These calculated values have been blurred a little, so none is exact

formula  symmetry  case  functional  remark  binding energy (positive if they attract) (between neutral defects) [eV]
monoclinic HfO$_{2}$  P2$_{1}$/c  Mg$_\text{Hf}$–F$_\text{i}$  approximate HSE  Mg_Hf–F_i(-1) can rearrange into a lower defect; Mg_Hf–F_i can rearrange into a lower defect; the host may rearrange around F_i(0); F_i can rearrange into a lower defect  0.77
zinc blende SiC  -  B$_\text{C}$–H$_\text{i}$  approximate HSE  -  2.95